Estimated by a model fitted to DFT

{"compound": "P63/mmc CaIn2P2(0001) on Fm-3m K2S(111)", "method": "ML-estimated r²SCAN+rVV10", "interfacial work of separation [J m-2]": 0.34}